Estimated by a model fitted to DFT

According to ML-r²SCAN+rVV10, Pm-3m Ba3SnO(110) on P-43m Cu3VS4(110) (remark: this method failed a lab check: work of separation) has a work of separation of 1.93 J/m².
At the ML-r²SCAN+rVV10 level, Fm-3m SrO(100) on I-42d SiO2(100) shows a work of separation of 0.7 J/m².
At the ML-r²SCAN+rVV10 level, IrSi(101) deposited on Gd₂BiO₂(001) shows a work of separation of 2.8 J/m².
At the ML-r²SCAN+rVV10 level, V₃Si(100) deposited on IrF₃(10-14) (remark: this method failed a lab check: work of separation) shows a work of separation of 4.7 J/m².
At the ML-r²SCAN+rVV10 level, Pt₂B(0001) deposited on Ru(10-10) shows a work of separation of 4.37 J/m².
According to ML-r²SCAN+rVV10, Pm-3m HoTl(111) on P-3m1 TiSe2(0001) has a work of separation of 1.69 J/m².
At the ML-r²SCAN+rVV10 level, Pm-3n Nb3Sn(100) on Pbam Ti9Se2(100) shows a work of separation of 3.86 J/m².
At the ML-r²SCAN+rVV10 level, Fm-3m SrSe(100) on I-42d CuAlS2(110) shows a work of separation of 0.51 J/m².
At the ML-r²SCAN+rVV10 level, P63/mmc Co(0001) on R-3m BaTiF6(01-12) (remark: this method failed a lab check: work of separation) shows a work of separation of 0.42 J/m².
According to ML-r²SCAN+rVV10, SiTe₂(0001) deposited on Re(10-11) has a work of separation of 2.86 J/m².
At the ML-r²SCAN+rVV10 level, MoSi₂(110) (molybdenum disilicide type) with a Ti(0001) overlayer (remark: this method has passed no lab check, and failed one on pairs that react) shows a work of separation of 4.61 J/m².
According to ML-r²SCAN+rVV10, FeNi(100) deposited on Ir(110) has a work of separation of 4.95 J/m².
At the ML-r²SCAN+rVV10 level, TiW(111) [bcc (111)] deposited on GaAs(110) (remark: this method failed a lab check: work of separation) shows a work of separation of 2.88 J/m².
At the ML-r²SCAN+rVV10 level, P63/mmc Nb2GaC(0001) on P4/mbm RbAlF4(001) (remark: this method failed a lab check: work of separation) shows a work of separation of 0.09 J/m².
At the ML-r²SCAN+rVV10 level, YAlO₃(100) (orthorhombic perovskite type) with a Cd(0001) overlayer (remark: this method failed a lab check: a work of adhesion's change between two substrates) shows a work of separation of 0.69 J/m².
At the ML-r²SCAN+rVV10 level, Pnnm FeAs2(101) on Cmcm Sr3Sn2O7(100) shows a work of separation of 0.9 J/m².
At the ML-r²SCAN+rVV10 level, TiSi(110) deposited on TiO₂(101) [I4₁/amd] (remark: this method failed a lab check: work of separation) shows a work of separation of 1.2 J/m².
At the ML-r²SCAN+rVV10 level, P21/m Ir4Si5(001) on Fm-3m Co(100) shows a work of separation of 4.08 J/m².
According to ML-r²SCAN+rVV10, PdSi(111) deposited on AuZn(100) has a work of separation of 2.42 J/m².
At the ML-r²SCAN+rVV10 level, Cmcm Fe3Al2Si4(010) on Fd-3m ZnAl2S4(110) (remark: this method failed a lab check: work of separation) shows a work of separation of 1.51 J/m².
According to ML-r²SCAN+rVV10, ZrNi₃(0001) deposited on NbAs₂(10-1) has a work of separation of 2.63 J/m².
At the ML-r²SCAN+rVV10 level, Pt(111) on Mo-ended Mo2B(001) (CuAl2 structure) (remark: this method has passed no lab check, and failed one on pairs that react) shows a work of separation of 5.8 J/m².
At the ML-r²SCAN+rVV10 level, Pd(100) deposited on cubic ZnS(100) (remark: this method failed a lab check: work of separation) shows a work of separation of 2.29 J/m².
At the ML-r²SCAN+rVV10 level, CoPt(101) deposited on TaAs₂(10-1) shows a work of separation of 2.33 J/m².